These calculated values have been blurred a little, so none is exact

TiO2, S_O bound to a nearest-neighbour O vacancy, q = +2, anatase by approximate HSE06 -> energy barrier for diffusion (excluding formation) (in all three dimensions) 1.98 eV
garnet Y3Al5O12, mobile interstitial Ni in the +2 charge state, unpaired electrons: 2 by approximate r2SCAN -> activation energy for migration (in all three dimensions) 0.84 eV
ZrSiO4, interstitial S with charge -2, zircon-type by approximate r2SCAN (remark: In r2SCAN a form with the displaced host atom further from the guest, or the host further rearranged, lies up to 0.7 eV below the lowest compact form) -> migration barrier (along [0 0 1]) 0.42 eV
polar orthorhombic HfO2, Nb_Hf–V_Hf complex in charge state -3 by approximate HSE06 (remark: The r2SCAN search in the smaller supercell gave a path whose top lies 0.3 eV above this path's highest saddle in that same cell) -> energy barrier for diffusion (excluding formation) (along [0 0 1]) 2.71 eV